Estimates, from a fitted model

# ML-estimated a-axis lattice constant [Angstrom]; ML-estimated formation enthalpy [eV per atom]; ML-estimated θ_D [K]
Ca2.8Ho1.2Bi3 (space group I-43d), 8.5, -1.0, 191
LuBeAs2Au (space group P-3m1), 3.97, -0.67, 250
Li$_{6}$BiAs (space group #225), 6.8, -0.68, 326
TiFe2Si0.99Mg0.01 (space group Fm-3m), 5.71, -0.60, 673
Sr$_{3}$Ta$_{2}$Zn$_{0.9}$Cd$_{0.1}$O$_{9}$ (space group #164), 5.34, -3.1, 362
Cd0.99Au0.01 (space group P63/mmc), 3.14, -0.03, 205
YbBi (space group #221), 5.74, -0.9, 144
TaBi4Cl4 (space group P63), 10.2, -0.78, 111
Ba$_{2}$MgAg$_{2}$Se$_{2}$O$_{2}$ (space group #139), 4.29, -1.9, 249
La2B3Br (space group P63/mmc), 4.24, -1.0, 364
Rb$_{3}$Be$_{2}$AgF$_{8}$ (space group #164), 5.71, -3.0, 238
LaSnIr$_{2}$In (space group #129), 4.95, -0.65, 221
Zn0.57Fe0.43Cu2GeSe4 (space group I-42m), 5.68, -0.40, 255
CrZnGa$_{2}$ (space group #225), 5.03, -0.08, 368
KHoH$_{4}$ (space group #174), 5.93, -0.52, 321
AgMnInF$_{6}$ (space group #150), 7.1, -2.4, 271
La$_{10}$Fe$_{5}$Br$_{4}$ (space group #140), 7.0, -0.73, 181
Nd2Mg2Se3S2 (space group P-3m1), 5.07, -2.0, 267
Ti$_{3}$Co (space group #223), 5.70, -0.22, 353
Ba$_{0.2709}$Sr$_{0.1161}$Eu$_{0.604}$TiO$_{2.95}$ (space group #221), 3.98, -3.5, 519
Ag$_{3}$SeS$_{0.05}$N$_{0.95}$O$_{3}$ (space group #161), 8.7, -0.17, 161
Mn$_{2}$OsTe$_{6}$ (space group #225), 7.8, -0.32, 197
ScMnPRh (space group #216), 6.8, -1.0, 414
LaTmFe$_{3}$B (space group #191), 5.86, -0.26, 301